{"formula": "Sr2Nb5O9(001)/AlTi4N3(0001)", "xc": "ML-r2SCAN+rVV10", "remark": "this method failed a lab check", "interfacial work of separation [J m-2]": 2.55}
{"formula": "SrTi8Sn15O32", "sg": "Cm", "xc": "ML-r2SCANh", "estimated band gap [eV]": 2.03}
{"formula": "MgIrAs5", "sg": "P4/mmm", "xc": "ML-r2SCAN", "estimated band gap [eV]": 0.00}
{"formula": "ordered Na0.5Rb0.5BI4", "sg": "R-3", "xc": "ML-r2SCAN+rVV10", "hole effective mass m_p* [mₑ]": 3.7}
{"formula": "monolayer SnS2 on Ti2CCl2", "xc": "ML-r2SCAN+rVV10", "unrelaxed separation energy per unit area [J m-2]": 0.23}
{"formula": "Bi4O2S", "sg": "R-3m", "xc": "ML-r2SCAN+D4", "modulus of rigidity [GPa]": 20.3}
{"formula": "KBaGaWO6", "sg": "P4_2/mmc", "case": "(112) surface", "xc": "ML-r2SCAN", "valence band maximum below the vacuum level [eV]": 6.09}
{"formula": "Immm Nb3B4(001) on R-3m Bi2Te2S(0001)", "xc": "ML-r2SCAN+rVV10 with HSE06 band edges", "remark": "this method failed a lab check", "electron Schottky barrier [eV]": -0.69}
{"formula": "Mg2Si(110)/Mg2NF(101) heterojunction", "xc": "ML-r2SCAN+rVV10 with HSE06 band edges", "valence-band edge of Mg2Si above that of Mg2NF [eV]": 2.02}
{"formula": "ordered Cs1.5Rb1.5Cd2Cl7", "sg": "C2/m", "xc": "ML-r2SCAN+rVV10", "CBM effective mass [mₑ]": 0.50}
{"formula": "Cs2ScTe3O12", "sg": "R-3m", "xc": "ML-r2SCAN", "plasma frequency [eV]": 0.99}
{"formula": "Al(110)/RuAs2(010)", "xc": "ML-r2SCAN+rVV10", "remark": "this method failed a lab check", "interfacial work of separation [J m-2]": 1.85}